A fitted model's guesses (not calculations)

[ML-r2SCAN meta-GGA] orthorhombic RbYF4(0 0 1) (Pnma): IP = 7.10 eV
[ML-r2SCAN+rVV10] tetragonal TbHgO2 (P-4m2) (remark: without LO-TO splitting): maximum zone-center phonon frequency (no LO-TO splitting) = 579 cm^-1